ML-r²SCAN gives amorphous SiO2/HfO2 with a mixed-oxide dipole layer (50% Na, 50% Yb) (remark: a learned potential made the glass; this method failed a lab check; the HfO2 is largely crystalline) a threshold voltage shift of -1.03 V.
ML-r²SCAN predicts that amorphous SiO2/HfO2 with a mixed-oxide dipole layer (75% Eu, 25% P) (remark: a learned potential made the glass; this method failed a lab check; the HfO2 is largely crystalline) has a threshold voltage shift of -0.42 V.